Output of a DFT surrogate for known or invented materials (not first-principles results):

Crystal  Space group  System  Theory  Remark  Result
strontium selenogallate  I422, no. 97  300 K  ML-r2SCAN+rVV10  -  phonon thermal conductivity of the isotopically pure crystal 2.8 W m-1 K-1
(110)-oriented Pd2PtMg2O8 surface  C2/m, no. 12  -  ML-r2SCAN  -  γ_surf 1.4 J/m2
amorphous Si22.8Al9.8Mg3.6O63.8  -  -  ML-r2SCAN  a learned potential made the glass  formation energy E_f -3.0 eV atom⁻¹
W3Co2ZnNb3Se16  P6/mmm, no. 191  -  ML-r2SCAN+D4  -  modulus of elasticity in shear 28 GPa
MgAl2C2(0001) covered by KErTe2(0001)  -  -  ML-r2SCAN+rVV10 with HSE06 band edges  4f levels left out  valence band offset Ev(KErTe2) − Ev(MgAl2C2) 2.1 eV
FeCrCo glass (atomic ratio Fe:Cr:Co = 73:19:8)  -  -  ML-r2SCAN  a learned potential made the glass  ρ 7.6 g/cm3
Y3Ir4Pb2  I4/mmm  -  ML-r2SCAN  -  estimated VBM–CBM gap 0.0 eV
GaP–Ga0.6875Al0.3125P heterointerface, (001) orientation, at the in-plane lattice constant of GaAs  -  -  ML-HSE06 + spin-orbit coupling  this method failed a lab check  valence band offset Ev(GaP) − Ev(Al0.3125Ga0.6875P) 0.2 eV